Crystal; Space group; Functional; Remark; Result
triclinic BeVO₄·H₂O; P-1; ML-HSE06 hybrid DFT; -; predicted VBM–CBM gap 4.08 eV
tetragonal Ti₈Co; I4/m; ML-DFT (PBEsol); -; resistivity ρ at 300 K 113 μΩ-cm
tetragonal ErFe₂Ru₄; I4/mmm; ML-r2SCAN meta-GGA; -; plasma frequency 3.37 eV
triclinic Na₂CrH₄F₁₀; P-1; ML-r2SCAN+U and HSE06; -; static relative permittivity 5.19
a-Al₂₂Si₁₀.₂Y₅.₇O₆₂; -; ML-HSE06 hybrid DFT; a learned potential made the glass; predicted bandgap with tail states 5.53 eV
orthorhombic antiperovskite Ba₃GeO; -; ML-r2SCAN meta-GGA; -; r2SCAN high-frequency relative permittivity 13.6
amorphous tin-silicon-selenium (22 at.% Sn, 12 at.% Si and 66 at.% Se); -; ML-r2SCAN+D3; a learned potential made the glass; per-atom formation energy -0.30 eV/atom
tetragonal Sm₂Cu₂In; P4/mbm; ML-r2SCAN meta-GGA; -; formation enthalpy -0.41 eV/atom
hexagonal V₅W₃Se₁₄; P6₃/m; ML-r2SCAN meta-GGA; -; predicted VBM–CBM gap 0.12 eV
interface of Si with GeSn (Sn fraction 0.0625), pseudomorphic on Si₀.₇₅Ge₀.₂₅(001); -; ML-HSE06+SOC; this method failed a lab check; barrier height for holes going from Si to Ge₀.₉₃₇₅Sn₀.₀₆₂₅ -1.08 eV
monolayer α-In2Se3 (octahedral In down) on CoSi2(111); -; ML-r2SCAN+rVV10; -; unrelaxed work of adhesion 1.21 J m⁻²
tetragonal Ba₂SrNi₉Se₁₂; P4mm; ML-r2SCAN meta-GGA; -; predicted VBM–CBM gap 0.00 eV